ML-r2SCAN meta-GGA gives Al$_2$CrO$_6$ (P4$_2$/mnm, No. 136) a plasma energy ħω_p of 1.05 eV. ML-r²SCAN+rVV10 gives La$_4$ZrSb$_5$ (I4/mmm, No. 139) a plasma energy ħω_p of 2.41 eV. ML-HSE06 hybrid DFT gives Ba$_3$Nb$_2$O$_8$ (R$\bar{3}$m, No. 166) an electronic part of the relative permittivity (ε$_{el}$) of 3.40. ML-r²SCAN with hybrid band edges gives the Si$_{0.6}$Mg$_{0.4}$O$_{1.6}$/4H-SiC interface (remark: a learned potential made the glass; this method failed a lab check) an electron barrier height of 2.07 eV. ML-r2SCAN meta-GGA gives Sc$_4$Ge$_2$Sb$_3$P$_3$Pt$_4$ (C222, No. 21) a formation energy per atom of -0.97 eV atom⁻¹. ML-r2SCAN meta-GGA predicts that non-crystalline 60BaO–40ZrO$_2$ (mol%) (remark: a learned potential made the glass) has an ε$_s$ of 17.1. ML-r²SCAN+rVV10 predicts that non-crystalline 35.1Y$_2$O$_3$–35.1SiO$_2$–16.2SrO–13.5ZrO$_2$ (mol%) (remark: a learned potential made the glass) has a formation energy of -3.57 eV atom⁻¹. ML-HSE06 + spin-orbit coupling predicts that In0.1875Ga0.8125P0.1875Sb0.8125/InAs on InAs(001) (remark: this method failed a lab check) has an E$_v$(In$_{0.1875}$Ga$_{0.8125}$P$_{0.1875}$Sb$_{0.8125}$) - E$_v$(InAs) of 0.51 eV.